A fitted model's guesses (not calculations):

| Compound | Space group | Case | Method | Remark | Result |
|---|---|---|---|---|---|
| Cu3 S4 V1 | No. 215 | substitutional In on the Cu site (In_Cu) | ML-r2SCAN with HSE06 band edges | further charges may be stable | trap level Et − Ev (+1/0) 1.05 eV |
| Ga1 In1 Sb2 | No. 2 | - | ML-r2SCANh | - | E_form -0.18 eV atom⁻¹ |